ML-r²SCAN+U and HSE06 predicts that NiMgAs₂O₆ [I4₁/amd] has an ion-clamped dielectric constant of 3.31.
ML-HSE06 predicts that a (4 0 1) slab of PbLiKS₂ [C2/m] (from the bulk band edges) has an ionization energy of 4.49 eV.
ML-r2SCAN gives HgSrPo₃Te₈ [R-3] (absolute temperature 300 K) a lattice thermal conductivity κl in the absence of isotopic disorder of 0.54 W/m·K.
ML-r²SCAN+rVV10 gives Zn₀.₄₄Te₀.₂₉W₀.₂₇O₁.₈₃ glass (remark: a learned potential made the glass) an energy of formation from the elements of -1.76 eV per atom.
ML-r2SCAN gives the (221) surface of LiHfCr6N6 [P4/mmm] a WF of 3.62 eV.
ML-r2SCAN predicts that Ga₅Si₃ [P6₃/mcm] (remark: without LO-TO splitting) has a highest optical phonon frequency at Γ of 345 cm⁻¹.
ML-r²SCAN with HSE06's shift gives SiBaOxNy glass (Si:Ba = 90:10, O:N = 58:42) (remark: a learned potential made the glass; this method failed a lab check) a predicted band gap energy by the Tauc method of 5.08 eV.
ML-r²SCAN+rVV10 gives amorphous P61La39 oxide (remark: a learned potential made the glass) an energy of formation from the elements of -3.01 eV per atom.
ML-r²SCAN+U predicts that Ag₇CoAlMnF₁₄ [Cm] has an effective hole mass of 7.4 m_0.
ML-r2SCAN gives crystalline Al₃Ag on an Al₂O₃ substrate (remark: a learned potential made the glass; this method failed a lab check) an effective work function (EWF) of 3.60 eV.
ML-r2SCAN gives crystalline Be3Os on amorphous Al2O3 with 4.5 O/nm² between them (remark: a learned potential made the glass) a W_sep (unrelaxed) of 2.93 J/m².
ML-r2SCAN gives a (0001) slab of Sn₂Au₇Cs₄ [R-3m] a WF of 2.36 eV.